Properties predicted by machine learning for known or invented materials (not first-principles results):

Calculations on BaSc₂Ir₂H₁₂Se(001) surface (P2₁/m) with ML-r2SCAN yield a VBM depth below vacuum of 4.62 eV. Calculations on Sc₂HfO(201) surface (Cmmm) with ML-r²SCAN+rVV10 yield an E_vac − EF of 3.56 eV. With ML-r2SCAN, we obtain for the (10-13) surface of ThBeSi (P63/mmc) a surface energy per unit area of 1.77 J/m2. With ML-r2SCAN, we obtain for Mn10La3Ge3 (P-62m) a shear modulus of 41.6 GPa. With ML-r2SCAN, we obtain for CsCrUO₆(NO₃) (P2₁/c) an electron effective mass m* of 23.1 m₀. Calculations on AgHgGaS₃(201̄) surface (Cm) with ML-r2SCAN yield a VBM depth below vacuum of 5.90 eV. With ML-r2SCAN, we obtain for Ti₈NbVNi₅Sn (P2/m) (remark: without LO-TO splitting) a top zone-centre optical mode of 316 cm⁻¹. With ML-LDA, we obtain for Zn₂ZrWRu₄ (R3̄m) an estimated band gap of 0.00 eV. With ML-r2SCAN, we obtain for a crystalline Re₃Ti/ZrO₂ gate stack, interfacial oxygen 2 nm⁻² (remark: a learned potential made the glass; this method failed a lab check) an effective workfunction Φ_eff of 4.05 eV. With ML-r²SCAN+rVV10, we obtain for orthorhombic NiSi(001) grown on cubic TaC(100) (remark: this method failed a lab check) a W_sep of 2.33 J/m2. Calculations on Na migration by the interstitial mechanism in Na14Zn2O9 (P-3) (charge: 1, path: the easiest) with ML-r²SCAN+U on a learned potential's paths yield a diffusion barrier of 0.62 eV. Calculations on AlIn₂Ag₃Se₃S₃ (Cc) with ML-HSE06 yield an ε_inf of 6.13.